Formula & Space group & Functional & Separation between the lowest conduction band and the next one of the same spin [eV] \\
\hline
cobalt ruthenium fluoride CoRuF6 & #2 & ML-r²SCAN+U & 0.05 \\
silver copper manganese chloride Ag2Cu2MnCl6 & #12 & ML-r²SCAN+U+rVV10 & 1.12 \\
rubidium silver plutonium sulfide Rb2AgPu3S12 & #166 & ML-r2SCAN & 0.01 \\
manganese hafnium bromide Mn2HfBr8 & #12 & ML-r²SCAN+U & 0.09 \\
AgCu2CaO2(SO4)2 & #1 & ML-r2SCAN & 0.40 \\
C14H10MoO4 & #14 & ML-r²SCAN+rVV10 & 0.00 \\
lutetium copper oxide Lu3CuO6 & #8 & ML-r2SCAN & 1.89 \\
C4Rb5GdN2O7S & #14 & ML-r²SCAN+rVV10 & 0.01 \\
zinc vanadium oxide Zn2V4O9 & #2 & ML-r²SCAN+U & 0.03 \\
silver sodium osmium oxide AgNa6OsO6 & #166 & ML-r2SCAN & 0.02 \\
Sn16H20Cu2MgN2S22 & #2 & ML-r²SCAN+rVV10 & 0.16 \\
bismuth manganese scandium oxide BiMn2ScO6 & #146 & ML-r²SCAN+U & 0.97 \\